Surrogate-model predictions

monoclinic HfO2 (P21/c), interstitial Fe next to interstitial Ni
functional: ML-predicted hybrid DFT (HSE06)
pair binding energy (positive means attraction) for neutral pair from neutral constituents: 0.47 eV

3C-SiC (F-43m), interstitial Fe diffusion, 1+ charge state
functional: ML-predicted hybrid DFT (HSE06)
migration barrier: 2.56 eV